Estimated by a model fitted to DFT

Cr (110)/ZrC (110) was studied in ML-predicted r2SCAN+rVV10 (remark: this method has passed no lab check, and failed one on pairs that react), where its ideal work of separation equals 4.49 J m-2.